Predictions of a model fitted to DFT for known or invented materials (not calculations)

| crystal | space group | theory | remark | maximum zone-center phonon frequency (no LO-TO splitting) [cm-1] |
|---|---|---|---|---|
| trigonal TaNb6Ir | P-3 | ML-r2SCAN | without LO-TO splitting | 251 |
| orthorhombic ErOF | Pnma | ML-r2SCAN+rVV10 | without LO-TO splitting | 595 |
| monoclinic Ba2B2O5 | P2_1/c | ML-r2SCAN | without LO-TO splitting | 1421 |
| hexagonal Nd3Lu3In2Fe2O14 | P6_3 | ML-r2SCAN | without LO-TO splitting | 650 |
| orthorhombic Ti3B6SO18 | Amm2 | ML-r2SCAN | without LO-TO splitting | 1475 |
| cubic Al8As7P | F-43m | ML-r2SCAN+rVV10 | without LO-TO splitting | 417 |
| monoclinic Zn2OS | Cm | ML-r2SCAN | without LO-TO splitting | 490 |
| orthorhombic YSn14C10N33 | Aea2 | ML-HSE06 | without LO-TO splitting | 2371 |
| orthorhombic SrSeSc | Pnma | ML-r2SCAN | without LO-TO splitting | 240 |
| Sr2FeScO5 | P21/m | ML-r2SCAN+U | without LO-TO splitting | 736 |
| orthorhombic Sr2CuNiCl8 | Fddd | ML-r2SCAN+U+rVV10 | without LO-TO splitting | 314 |
| orthorhombic Mn3Sb2O4I4 | Cmce | ML-r2SCAN+U+rVV10 | without LO-TO splitting | 702 |
| orthorhombic Cs4MgCl6 | Cmcm | ML-r2SCAN+rVV10 | without LO-TO splitting | 316 |
| Ba8Nb7O24 | P63/mmc | ML-r2SCAN | without LO-TO splitting | 830 |
| rhombohedral NaBa3NpO6 | R-3c | ML-r2SCANh | without LO-TO splitting | 580 |
| hexagonal Cs3Te2Br9 | P6_3/mmc | ML-r2SCAN+rVV10 | without LO-TO splitting | 212 |
| cubic Co2ZnAl | Fm-3m | ML-r2SCAN | without LO-TO splitting | 354 |
| triclinic C8H20N2ReO6 | P-1 | ML-r2SCAN+rVV10 | without LO-TO splitting | 3248 |
| Ta2Co2O11 | C2/m | ML-r2SCAN | without LO-TO splitting | 1309 |
| orthorhombic Ba7Sr7YGa7Ge8 | Amm2 | ML-r2SCAN | without LO-TO splitting | 227 |
| tetragonal CaMn2As2 | I4/mmm | ML-r2SCAN+rVV10 | without LO-TO splitting | 252 |
| cubic Co2NbAg | Fm-3m | ML-r2SCAN | without LO-TO splitting | 251 |
| triclinic In4SnPd4Pb | P-1 | ML-r2SCAN | without LO-TO splitting | 181 |
| tetragonal Os2H3 | P-42_1c | ML-r2SCANh | without LO-TO splitting | 1492 |
| orthorhombic MnN | Pmn2_1 | ML-r2SCAN | without LO-TO splitting | 623 |
| orthorhombic In2CoAsP3H3 | Cmc2_1 | ML-HSEsol | without LO-TO splitting | 2598 |
| orthorhombic Ba2MgS3 | Pnma | ML-r2SCAN+rVV10 | without LO-TO splitting | 368 |
| monoclinic Ba6TeSe5 | C2/m | ML-r2SCAN+rVV10 | without LO-TO splitting | 142 |
| tetragonal MgCrSi | P4/nmm | ML-r2SCAN | without LO-TO splitting | 372 |
| tetragonal MnCrNbO6 | P4_2nm | ML-r2SCAN | without LO-TO splitting | 817 |
| Na4LiAt5 | R-3m | ML-r2SCAN+rVV10 | without LO-TO splitting | 203 |
| tetragonal K4PaO5 | I4/m | ML-r2SCAN | without LO-TO splitting | 542 |